Machine-learning estimates for materials that may not exist

melt-quenched amorphous In–Mg–Ge–Sn–O (18.9 at.% In, 16.4 at.% Mg, 4.6 at.% Ge, 2.1 at.% Sn and 58.1 at.% O)
functional: ML-DFT-r2SCAN
remark: a learned potential made the glass
static dielectric constant ε0: 13.2

ZnSe0.0625Te0.9375/Hg0.125Zn0.875Se0.1875Te0.8125 on GaSb(110)
functional: ML-HSE06+SOC
remark: this method failed a lab check
conduction band lineup (second layer measured from the first layer): -0.40 eV

KSrDyWO6 (space group F-43m, no. 216)
functional: ML-r2SCAN+rVV10
remark: 4f levels left out
predicted band gap: 2.96 eV

Zr2Cu4Te3Ru3O23 (space group P21, no. 4)
functional: ML-DFT-r2SCAN
me*: 4.7 mₑ

Ba2PtRuO6 (space group R-3m, no. 166)
functional: ML-r2SCAN+U
predicted band gap: 0.29 eV

PuOF (space group P4/nmm, no. 129)
functional: ML-DFT-HSE06
predicted band gap: 2.76 eV

InRe on amorphous ZrO2
functional: ML-DFT-r2SCAN
remark: a learned potential made the glass; this method failed a lab check
Φm,eff: 4.05 eV

Fr3GeO3(NH2) (space group P-1, no. 2), (001)-oriented surface, from the bulk band edges
functional: ML-DFT-HSE06
valence band maximum below the vacuum level: 4.03 eV